Surrogate-model predictions

When the 0 state of Ag_int in diamond is calculated with ML-estimated HSE06, the rate-limiting migration barrier is 0.69 eV.

We ran surrogate r2SCAN on interstitial P diffusion in TiO2 [P42/mnm] (rutile, charge +3) and found that its migration barrier is 1.38 eV.